# Predictions of a model fitted to DFT for materials that may not exist

ML-r2SCAN+rVV10 run on As0.46Ge0.28S0.26 glass (remark: a learned potential made the glass) finished: Young's modulus = 34.4 GPa
ML-r2SCAN+rVV10 run on amorphous Zn55Sb25Se20 oxide (remark: a learned potential made the glass) finished: Young's modulus = 79 GPa
ML-r2SCAN+rVV10 run on amorphous Si19Ge20Se61 (remark: a learned potential made the glass) finished: Young's modulus = 17.6 GPa
ML-r2SCAN run on glassy Co0.56Ta0.34Zr0.1 (remark: a learned potential made the glass; the modulus is about 15% above a fully relaxed glass's) finished: Young's modulus = 143 GPa
ML-r2SCAN+rVV10 run on P0.84Hf0.16Ox glass (remark: a learned potential made the glass) finished: Young's modulus = 60 GPa
ML-r2SCAN+rVV10 run on Te0.8Si0.14As0.06 glass (remark: a learned potential made the glass) finished: Young's modulus = 17.6 GPa
ML-r2SCAN run on amorphous Fe39Co28Al27Sc6 (remark: a learned potential made the glass; the modulus is about 15% above a fully relaxed glass's) finished: Young's modulus = 136 GPa
ML-r2SCAN+rVV10 run on scandium aluminum hafnium strontium oxynitride glass (Sc0.28Al0.25Hf0.25Sr0.22O0.439N0.717) (remark: a learned potential made the glass) finished: Young's modulus = 119 GPa
ML-r2SCAN+rVV10 run on Zn0.64Sn0.14In0.14Ga0.08Ox glass (remark: a learned potential made the glass) finished: Young's modulus = 104 GPa
ML-r2SCAN+rVV10 run on Sc0.46Ta0.27La0.16Y0.11Ox glass (remark: a learned potential made the glass) finished: Young's modulus = 114 GPa
ML-r2SCAN+rVV10 run on Sb0.44In0.38Te0.18 glass (remark: a learned potential made the glass) finished: Young's modulus = 36.1 GPa
ML-r2SCAN+rVV10 run on amorphous Na69H26N5 at 2.025 g/cm³ (remark: a learned potential made the glass) finished: Young's modulus = 28.8 GPa
ML-r2SCAN+rVV10 run on Sb0.77S0.09La0.08Te0.06 glass (remark: a learned potential made the glass) finished: Young's modulus = 32.0 GPa
ML-r2SCAN+rVV10 run on tantalum-boron glass (60 at.% Ta and 40 at.% B, 2.686 g/cm3) (remark: a learned potential made the glass) finished: Young's modulus = 330 GPa
ML-r2SCAN+rVV10 run on Ga0.85Zn0.11Sn0.04Ox glass (remark: a learned potential made the glass) finished: Young's modulus = 115 GPa
ML-r2SCAN+rVV10 run on Sn0.42Ga0.28Y0.19Zn0.11Ox glass (remark: a learned potential made the glass) finished: Young's modulus = 121 GPa